Rough figures, taken from calculations and perturbed at random

| Formula | Space group | System | Functional | Remark | Result |
|---|---|---|---|---|---|
| cubic ZnTe | - | single Te vacancy immediately neighbouring the Cl-on-Te substitution | approximate HSE06 | v_Te can rearrange into a lower defect | pair binding energy at total charge +3 -0.66 eV |
| diamond cubic Si | - | complex of the Ge-on-Si substitution and a single Ni interstitial at nearest-neighbour separation | approximate HSE06 | Ge_Si–Ni_i(0) is lower with its parts further apart | energy gain upon Ge_Si(0) + Ni_i(0) → Ge_Si–Ni_i(0) -0.36 eV |
| rock-salt MgO | - | N on O's site next to interstitial H | approximate HSE06 | - | neutral binding energy 5.94 eV |
| wurtzite ZnO | P63mc | Sn_Zn-Sn_Zn pair | approximate HSE06 | Sn_Zn–Sn_Zn(+4) may not be converged | binding energy (positive if they attract) (Sn_Zn(+2) + Sn_Zn(+2) → Sn_Zn–Sn_Zn(+4)) -1.61 eV |
| cubic Y2O3 | Ia-3 | N_O-N_O complex | approximate HSE06 | - | binding energy (positive if they attract) (N_O(-1) + N_O(-1) → N_O–N_O(-2)) 0.21 eV |
| monoclinic HfO2 | - | Sn_Hf substitution beside calcium replacing a hafnium atom | approximate HSE06 | the host may rearrange around Ca_Hf–Sn_Hf(0); the host may rearrange around Ca_Hf(0) | binding energy (Fermi level at the host's own trapped hole's level) 0.46 eV |
| zinc-blende GaAs | - | complex of one S atom in place of a host As atom and a single B atom replacing Ga at nearest-neighbour separation | approximate HSE06 | - | binding energy of the neutral pair -0.15 eV |
| α-quartz SiO2 | - | Mg at a Si site paired with a Li_i interstitial | approximate HSE06 | the host may rearrange around Mg_Si(0) | neutral-state association energy 7.31 eV |
| α-Al2O3 | - | F_O-Ge_Al complex | approximate HSE06 | - | binding energy (positive if they attract) (F_O(+1) + Ge_Al(-1) → F_O–Ge_Al(0)) 1.38 eV |
| wurtzite GaN | P63mc | Be-on-Ga substitution and one Be atom in place of a host Ga atom side by side | approximate HSE06 | the host may rearrange around Be_Ga–Be_Ga(+1) | equilibrium binding energy at the valence band's top 1.24 eV |
| bixbyite In2O3 | Ia-3 | vacancy on the O sublattice and F on the O sublattice on neighbouring sites | approximate HSE06 | - | binding energy for F_O(+1) + v_O(+1) → F_O–v_O(+2) -0.62 eV |
| germanium | - | 1NN complex of the As-on-Ge substitution with Si substituting for Ge | approximate HSE06 | - | binding energy with pair and constituents neutral -0.23 eV |
| m-ZrO2 | - | Mg_Zr-H_i pair | approximate HSE06 | - | binding energy evaluated at mid-gap 1.27 eV |
| HfZrO4 | Pc | La_Hf-Ta_Hf complex, an ordered alloy | approximate HSE06 | - | charge-neutral pair binding energy 4.64 eV |